MgSc2SiN4 [P21/m], (001) slab | ML-r2SCAN | E_vac − E_VBM 4.49 eV
Li2BeSiSe4 [Pc], Cu(Be) center | an ML model of the study of a defect (r2SCAN+rVV10, against HSE06's band edges) (remark: further charges may be stable) | E_form (mid-gap Fermi level, growth conditions favoring the defect) -0.03 eV